Rough figures, taken from calculations and perturbed at random.

The predicted bulk-to-interface segregation energy ΔE_seg (Si0.25Ge0.75 bulk reference) for substitutional S on Ge or Si sites at the Ge/Si0.25Ge0.75(001) interface (1.59×10¹⁴ per cm²) (remark: the alloy is an ordered stand-in), using approximate r²SCAN, is about 0.0 eV.
If you need the segregation energy at the most favorable site for P in hcp Co at 800 K, approximate r²SCAN gives -0.4 eV.
Modelling the Cl_O–Mg_Al center in alpha-Al2O3 (#167) with approximate r²SCAN, one finds that the lowest calculated energy vs. the NN pair (charge 0, separation 3.56 Å) is 0.1 eV.
Approximate r2SCAN+rVV10 with HSE06 band edges hole injection barrier for a NbIr(110)/CaCd2Sb2(0001) stack (remark: this method failed a lab check: a barrier's change between two metals on one substrate): about 0.05 eV.
The approximate r2SCAN+rVV10 with HSE06 band edges data give the valence band step from the substrate to the film for P-4m2 HgCdTe2(100) [zincblende (110)] on Fm-3m SrO(100) as 1.62 eV.
Approximate HSE06 band offset shift (Si − Si0.75Ge0.25) for C_Ge or C_Si at the interface between Si and the Si0.75Ge0.25(001) substrate (1.66×10¹⁴ per cm²) (remark: the alloy is an ordered stand-in): about 0.00 eV.
Approximate r2SCAN (Ansatz, unrelaxed, k points: 4) | the As impurity occupying Si site 8 in the amorphous Ti0.62Si0.38 contact film on Si (sample 1, neighbouring atoms: 6 Ti and 2 Si) | electron barrier height shift | about 0.0 eV
As for migration of the gold interstitial in α-quartz SiO2 (1+ charge state), the migration barrier E_m in the [0 0 1] direction with approximate HSE06 comes out at about 0.27 eV.
In the approximate r²SCAN description of a Ge_La center in A-La2O3, the metastable (−/0) defect level above the top of the valence band is 1.9 eV.
At the approximate r2SCAN+rVV10 with HSE06 band edges level, the conduction band step from the bottom layer to the top layer for monolayer HfSe3 stacked on monolayer PtTe2 (remark: unreliable, as it has next to no gap) is -0.7 eV.
Property: valence band step from the second layer to the first layer; system: KTaO3/YIn0.75Lu0.25O3 on YIn0.75Lu0.25O3(001); approximate dielectric-dependent hybrid + spin-orbit coupling value: about -0.14 eV.
Approximate r²SCAN puts the activation energy for diffusion for migration of the Si_Al–V_Al pair in fcc Al at 1.9 eV.
For the Y_La–Zr_La center in hexagonal La2O3 (#164) (remark: a level of Zr_La(0) may be missing), we find the approximate HSE06 binding energy E_b for neutral pair from neutral constituents (positive means attraction) to be 0.1 eV.
For the Sc_Ga–V_N center in α-GaN, the approximate r²SCAN (+/2+) defect level above the top of the valence band is about -0.15 eV.
